Machine-learning estimates, not calculations

When cubic SrPd₂ (111) on orthorhombic AuSn₄ (010) is calculated with ML-r2SCAN+rVV10, the work of separation W_sep is 1.96 J/m^2.
When tetragonal Pt₂Si (112) on tetragonal Zr₃Si (110) is calculated with ML-r2SCAN+rVV10, the work of separation W_sep is 4.2 J/m^2.
We ran ML-r2SCAN+rVV10 on cubic TiW (100) [bcc (100)] on rhombohedral LaCuO₂ (011̄2) (remark: this method failed a lab check: work of separation) and found that its work of separation W_sep is 2.14 J/m^2.
When cubic Mo₃Ge (100) on orthorhombic ScAlN₂ (010) [wurtzite (10-10)] is calculated with ML-r2SCAN+rVV10 (remark: this method failed a lab check: work of separation), the work of separation W_sep is 2.93 J/m^2.
When R-3m GeSb2Te4(0001) on I-42d CuGaS2(110) is calculated with ML-r2SCAN+rVV10, the work of separation W_sep is 0.29 J/m^2.
When rhombohedral Bi₃Se₄ (0001) on tetragonal Fe₂B (001) is calculated with ML-r2SCAN+rVV10, the work of separation W_sep is 2.44 J/m^2.
When tetragonal TiSb₂ (112) on monoclinic CaGa₄O₇ (100) is calculated with ML-r2SCAN+rVV10 (remark: this method failed a lab check: work of separation), the work of separation W_sep is 1.61 J/m^2.
When trigonal MgCl₂ (0001) on hexagonal LiO (101̄0) is calculated with ML-r2SCAN+rVV10, the work of separation W_sep is 0.15 J/m^2.
When Bi(0001) on In2O3(0001) (corundum structure) is calculated with ML-r2SCAN+rVV10 (remark: this method failed a lab check: a work of adhesion's change between two substrates), the work of separation W_sep is 0.57 J/m^2.
When orthorhombic Zr₃AlN (010) on trigonal PtSe₂ (0001) is calculated with ML-r2SCAN+rVV10, the work of separation W_sep is 2.74 J/m^2.
We ran ML-r2SCAN+rVV10 on R-3m Sb2Te3(0001) on P63/m Sr3GaN3(0001) and found that its work of separation W_sep is 0.58 J/m^2.
When P21/c Sr2B2O5(001) on Fd-3m La2Zr2O7(110) is calculated with ML-r2SCAN+rVV10, the work of separation W_sep is 1.16 J/m^2.
When I-42d SiO2(001) on Pnna GeAsSe(001) is calculated with ML-r2SCAN+rVV10, the work of separation W_sep is 0.14 J/m^2.
We ran ML-r2SCAN+rVV10 on cubic Cu₃NbS₄ (110) on orthorhombic YFeO₃ (100) and found that its work of separation W_sep is 1.23 J/m^2.
We ran ML-r2SCAN+rVV10 on orthorhombic CaZrO₃ (010) on tetragonal AgIn₅Se₈ (001) and found that its work of separation W_sep is 0.72 J/m^2.
We ran ML-r2SCAN+rVV10 on cubic Ge (100) on cubic NaCl (110) and found that its work of separation W_sep is 0.42 J/m^2.